Machine-learning estimates, not calculations

1. Pnma PdSi(011) on P63/mmc Ru2B3(10-12): surrogate r²SCAN+rVV10 work of interfacial separation 3.25 J/m^2
2. trigonal ZrSe2(0001)/rhombohedral MoS2(0001): surrogate r²SCAN+rVV10 work of interfacial separation 0.29 J/m^2